Estimated by a model fitted to DFT

## K(110)/Ni2B(112)
ML-predicted r2SCAN+rVV10 results
remark: this method has passed no lab check, and failed one on pairs that react
work of separation: 1.42 J/m2

## Fm-3m Cu(100) on P-3m1 Ti2O(01-11)
ML-predicted r2SCAN+rVV10 results
work of separation: 2.9 J/m2

## SiTe2(10-10) [P-3m1]/ZrNi3(10-10) [P6_3/mmc] stack
ML-predicted r2SCAN+rVV10 results
work of separation: 2.71 J/m2

## Fddd TiSi2(001) on P63/mmc LaSeF(10-10)
ML-predicted r2SCAN+rVV10 results
remark: this method failed a lab check: work of separation
work of separation: 0.91 J/m2

## R-3m Ti5Al2C3(0001) on P4/mmm MnIr(101)
ML-predicted r2SCAN+rVV10 results
work of separation: 4.66 J/m2

## P63/mmc Sr(0001) on Fm-3m Co(100)
ML-predicted r2SCAN+rVV10 results
work of separation: 2.2 J/m2

## CuAu(001) [P4/mmm]/MgI2(0001) [P-3m1] stack
ML-predicted r2SCAN+rVV10 results
remark: this method failed a lab check: work of separation
work of separation: 0.41 J/m2

## Zn(0001)/Sn-terminated Ti2SnC(0001)
ML-predicted r2SCAN+rVV10 results
remark: this method has passed no lab check, and failed one on pairs that react
work of separation: 1.13 J/m2

## P4/nmm WO3(001) on Immm Na2PtO2(001)
ML-predicted r2SCAN+rVV10 results
work of separation: 0.64 J/m2

## HfRu(111) [Pm-3m]/PdSb2(111) [Pa-3] stack
ML-predicted r2SCAN+rVV10 results
work of separation: 3.88 J/m2

## Sr(001)/TaC(110)
ML-predicted r2SCAN+rVV10 results
remark: this method has passed no lab check, and failed one on pairs that react
work of separation: 2.68 J/m2

## P-3m1 Sm2O2S(0001) on P-3m1 Tm2O2S(0001)
ML-predicted r2SCAN+rVV10 results
work of separation: 2.32 J/m2

## Rh(111) [Fm-3m]/TiSi2(010) [Fddd] stack
ML-predicted r2SCAN+rVV10 results
work of separation: 4.6 J/m2

## Dy(10-10) [P6_3/mmc]/Ta2AlC(0001) [P6_3/mmc] stack
ML-predicted r2SCAN+rVV10 results
work of separation: 3.3 J/m2

## Pm-3m SmRh(110) on P-1 HfZrO4(001) [baddeleyite (001)]
ML-predicted r2SCAN+rVV10 results
remark: this method failed a lab check: work of separation
work of separation: 2.1 J/m2

## ZrGe(001) [Pnma]/Ti2AlC(0001) [P6_3/mmc] stack
ML-predicted r2SCAN+rVV10 results
work of separation: 3.64 J/m2

## Al3Sc(111)/V2O5(001)
ML-predicted r2SCAN+rVV10 results
remark: this method failed a lab check: a work of adhesion's change between two substrates
work of separation: 2.67 J/m2

## Ir(001)/NbC(110)
ML-predicted r2SCAN+rVV10 results
remark: this method has passed no lab check, and failed one on pairs that react
work of separation: 5.44 J/m2

## NdSe(100) [Fm-3m]/HfO2(111) [Fm-3m] stack
ML-predicted r2SCAN+rVV10 results
remark: this method failed a lab check: work of separation
work of separation: 0.99 J/m2

## Na(100) [Im-3m]/Bi2Se3(0001) [R-3m] stack
ML-predicted r2SCAN+rVV10 results
remark: this method failed a lab check: work of separation
work of separation: 0.79 J/m2

## NiAl(110) [Pm-3m]/BiOBr(001) [P4/nmm] stack
ML-predicted r2SCAN+rVV10 results
remark: this method failed a lab check: work of separation
work of separation: 0.27 J/m2

## Ag(001)/BaO-terminated BaSnO3(001)
ML-predicted r2SCAN+rVV10 results
remark: this method failed a lab check: a work of adhesion's change between two substrates
work of separation: 0.63 J/m2

## In(101)/MgCO3(10−14)
ML-predicted r2SCAN+rVV10 results
remark: this method failed a lab check: a work of adhesion's change between two substrates
work of separation: 0.33 J/m2

## CrO2(101) [P4_2/mnm]/Os(0001) [P6_3/mmc] stack
ML-predicted r2SCAN+rVV10 results
work of separation: 2.64 J/m2